Estimates, from a fitted model

Each compound, then its ML-estimated bulk modulus [gigapascals]
Zn2Mo3N: 226
Si2Br: 26.0
Al6Se: 69
CoEuGd2O5 (Immm): 133
NbCrS4: 49.5
Fe5P3: 175
Mn0.9212Fe0.0588Mg0.01Ca0.01CO3 (#167): 111
LaMn0.93Ga0.07O3: 133
PrAg4Ge12: 81
K3Al6ClS9.7Cu0.3: 27.5
Sr2FeH6: 53
Mg2CaH6: 48.2
Zn3Al2(SiO4)3: 179
Bi3SB: 37.0
Ta0.34W0.66B: 336
PbFeO3: 133
Pt2In: 187
SnGeCl3: 17.4
Pt0.67Rh0.33: 276
Cs3Dy2F9: 29.0
La1.4Nd0.6C3.025: 94
SmGaO3: 185
GeTe0.32Ni2S3.68 (#62): 67
SrGe4O8.97S0.03: 103